Please note that all values here are machine-learned estimates of the indicated method's results, not actual calculations or measurements. Some random noise has been added.

Within the surrogate HSE06 approximation, the defect-defect binding energy for the nearest-neighbour pair of one Al atom in place of a host Sc atom and P substituting for Sc in bixbyite Sc2O3 (remark: all defects neutral) takes the value 0.11 eV.
Within the surrogate HSE06 approximation, the pair binding energy (neutral charge states, negative if unbound) for substitutional Cl on the As site in the first coordination shell of a single Pt atom replacing Ga in InGaAs2 takes the value 0.87 eV.
For a pair of adjacent defects in 4H-SiC comprising interstitial Sc and an extra Co atom between lattice sites (remark: all defects neutral), the defect-defect binding energy at the surrogate HSE06 level of theory is about 1.2 eV.
What does surrogate HSE06 give for the defect-defect binding energy of a single N atom replacing P immediately neighbouring Ag at an interstitial site in InP (remark: all defects neutral)? about 0.58 eV.
